Machine-learning estimates, not calculations

With surrogate r2SCAN+rVV10, we obtain for TaC(100) (Fm-3m) on Cu2SnTe3(101) (Imm2) a work per unit area to separate the interface into two free surfaces of 1.05 J m⁻². Calculations on TbHg(110) (Pm-3m) on ZnGeN2(010) (Pna21) with surrogate r2SCAN+rVV10 (remark: this method failed a lab check: work of separation) yield a work per unit area to separate the interface into two free surfaces of 2.48 J m⁻². With surrogate r2SCAN+rVV10, we obtain for CrN(100) (Fm-3m) on ZnGa2O4(100) (Fd-3m) a work per unit area to separate the interface into two free surfaces of 2.16 J m⁻². With surrogate r2SCAN+rVV10, we obtain for V(110)/MoSi2(001) (molybdenum disilicide type) (remark: this method has passed no lab check, and failed one on pairs that react) a reversible work per unit area to separate the interface into two free surfaces of 4.83 J m⁻².